Machine-learning estimates, not calculations

* 4H-silicon carbide, ruthenium–vacancy pair moving on the silicon sublattice, +4 charge state: estimated hybrid DFT (HSE06) migration barrier 5.47 eV
* monoclinic HZO (HfZrO4) [Pc], Be_Hf–I_O complex, ordered arrangement of the alloy atoms: surrogate hybrid DFT (HSE06) (remark: shallow levels aren't counted) transition level above valence band (+3/+1) 1.35 eV
* garnet YAG, antimony interstitial migration, -1 charge state: ML-predicted hybrid DFT (HSE06) migration barrier 0.73 eV
* CaF2 [Fm-3m], vacancy of Ca next to interstitial Ni: ML-hybrid DFT (HSE06) (remark: shallow levels aren't counted) transition level above valence band (+2/+1) 1.22 eV
* zinc-blende cadmium telluride [F-43m], Ag_Cd–C_Te complex: surrogate hybrid DFT (HSE06) binding energy (positive if they attract) (Ag_Cd(-1) + C_Te(-2) → Ag_Cd–C_Te(-3)) -0.7 eV
* alpha-Al2O3 [R-3c], Li on Al's site next to Zn on Al's site: ML-hybrid DFT (HSE06) binding energy (positive if they attract) (Li_Al(+1) + Zn_Al(+1) → Li_Al–Zn_Al(+2)) 0.11 eV
* cubic gallium arsenide, Sn_Ga–Fe_i complex: surrogate hybrid DFT (HSE06) binding energy (positive if they attract) (Sn_Ga(+1) + Fe_i(+1) → Sn_Ga–Fe_i(+2)) -0.38 eV
* monoclinic HfO2 [P21/c], C on O's site next to Mn on Hf's site: surrogate hybrid DFT (HSE06) (remark: shallow levels aren't counted) transition level above valence band (-1/-3) 3.91 eV
* zinc-blende aluminum arsenide, carbon–vacancy pair moving on the arsenic sublattice, neutral: estimated hybrid DFT (HSE06) migration barrier 2.59 eV
* beta-silicon nitride, Mg_Si–Re_Si complex: ML-estimated hybrid DFT (HSE06) (remark: shallow levels aren't counted) transition level above valence band (-1/-2) 4.07 eV
* rhombohedral lithium tantalate, nitrogen interstitial migration, +1 charge state: ML-DFT (r2SCAN) migration barrier 1.26 eV
* monoclinic gallium oxide, Mg_Ga–Te_O complex: surrogate hybrid DFT (HSE06) binding energy (positive if they attract) (between neutral defects) 1.33 eV
* wurtzite gallium nitride [P6_3mc], defect pair of gallium-site aluminum and vanadium at an interstitial site: ML-hybrid DFT (HSE06) binding energy (positive if they attract) (between neutral defects) 0.07 eV
* monoclinic IGZO (InGaZnO4) [P2/m], Na_In–K_i complex, ordered arrangement of the alloy atoms: surrogate hybrid DFT (HSE06) binding energy (positive if they attract) (Na_In(0) + K_i(+1) → Na_In–K_i(+1)) 0.57 eV
* bixbyite scandium oxide, Be_Sc–v_Sc complex: surrogate hybrid DFT (HSE06) binding energy (positive if they attract) (Be_Sc(-1) + v_Sc(-3) → Be_Sc–v_Sc(-4)) -0.3 eV
* monoclinic zirconia [P2_1/c], Cd_Zr–Y_Zr complex: ML-predicted hybrid DFT (HSE06) (remark: shallow levels aren't counted) transition level above valence band (-1/-3) 1.55 eV
* h-boron nitride, Si_B–Ta_B complex: ML-predicted hybrid DFT (HSE06) binding energy (positive if they attract) (between neutral defects) 1.23 eV
* α-quartz SiO2 [P3221], Ge on Si's site next to Zn on Si's site: ML-hybrid DFT (HSE06) binding energy (positive if they attract) (between neutral defects) 0.26 eV
* diamond cubic Si [Fd-3m], Pd on Si's site next to Te on Si's site: ML-hybrid DFT (HSE06) (remark: shallow levels aren't counted) transition level above valence band (+1/0) 0.69 eV
* cubic Y2O3 [Ia-3], Mn on Y's site next to Zr on Y's site: ML-estimated hybrid DFT (HSE06) binding energy (positive if they attract) (Mn_Y(-1) + Zr_Y(0) → Mn_Y–Zr_Y(-1)) 0.57 eV
* zircon-type hafnium silicate, cobalt interstitial migration, +3 charge state: surrogate hybrid DFT (HSE06) migration barrier 1.1 eV
* wurtzite aluminum nitride, Se_N–Na_i complex: estimated hybrid DFT (HSE06) (remark: shallow levels aren't counted) transition level above valence band (+1/0) 4.66 eV
* argutite (germanium dioxide), Li_Ge–Sb_Ge complex: ML-estimated hybrid DFT (HSE06) binding energy (positive if they attract) (Li_Ge(-3) + Sb_Ge(+1) → Li_Ge–Sb_Ge(-2)) 1.35 eV
* C [Fd-3m], P on C's site next to interstitial Na: ML-hybrid DFT (HSE06) (remark: shallow levels aren't counted) transition level above valence band (+2/+1) 3.24 eV
* orthorhombic disilicon dinitride oxide, cobalt interstitial migration, +2 charge state: ML-predicted hybrid DFT (HSE06) migration barrier 0.42 eV
* BAs [F-43m], Mn migration by the interstitial mechanism, zinc-blende, charge +1: surrogate DFT (r2SCAN) migration barrier 1.32 eV
* rhombohedral LaAlO3 [R-3c], Y on Al's site next to Zr on La's site: ML-predicted hybrid DFT (HSE06) (remark: shallow levels aren't counted) transition level above valence band (+1/0) 4.74 eV
* alpha-tin monoxide [P4/nmm], Al_Sn–C_O complex: ML-estimated hybrid DFT (HSE06) binding energy (positive if they attract) (between neutral defects) 0.55 eV
* cassiterite (tin dioxide), Sb_Sn–Sn_i complex: surrogate hybrid DFT (HSE06) binding energy (positive if they attract) (Sb_Sn(+1) + Sn_i(+2) + 2 e⁻ → Sb_Sn–Sn_i(+1)) -0.19 eV
* 2H-molybdenum disulfide [P6_3/mmc], Sn_Mo–Cl_i complex: ML-hybrid DFT (HSE06) binding energy (positive if they attract) (Fermi level at mid-gap) 1.34 eV
* bixbyite indium oxide, C_O–In_i complex: ML-hybrid DFT (HSE06) (remark: shallow levels aren't counted) transition level above valence band (+2/+1) 2.05 eV
* zinc-blende indium phosphide, Zn_In–K_i complex: ML-predicted hybrid DFT (HSE06) binding energy (positive if they attract) (Zn_In(-1) + K_i(+1) → Zn_In–K_i(0)) 0.46 eV